ML-r2SCAN+rVV10 with HSE06 band edges predicts that LuNiSb(110)/AgInS₂(110) has a band offset VBM(LuNiSb) − VBM(AgInS₂) of 1.29 eV. ML-HSE06 with spin–orbit coupling predicts that the junction between InₓAl₁₋ₓAs (x = 0.5) and InₓAl₁₋ₓP (x = 0.5625), pseudomorphic on InAs(110) (remark: this method failed a lab check) has a band offset CBM(In₀.₅₆₂₅Al₀.₄₃₇₅P) − CBM(In₀.₅Al₀.₅As) of 0.18 eV. ML-r2SCAN+rVV10 predicts that a (1 0 0)-oriented surface of ScO(OH) [P2₁] has an IP of 6.30 eV. ML-r2SCAN+rVV10 with HSE06 band edges predicts that Pm-3m Ti3AlC(110) on Pnma YScO3(100) (remark: this method failed a lab check) has an electron barrier height of 1.78 eV. ML-r2SCAN+rVV10 with HSE06 band edges predicts that a Rh(001)/Ca-terminated CaTiO₃(010) stack has an electron barrier height of 1.25 eV. ML-r²SCAN gives a (0 1 1)-oriented surface of Cs₆Zr₃Be₂Zn₉Se₂₀ [Fddd] (from the bulk band edges) an IP of 5.04 eV. ML-r²SCAN gives LiPrSn₂ [Cmcm] an E_f of -0.66 eV per atom. an ML model of the study of adsorption in HSE06 (starting from r2SCAN's structures) gives a (1 0 1)-oriented surface of LaIr₄I₆ [I-42m] an E_ads of CO (HSE06) of -1.74 eV.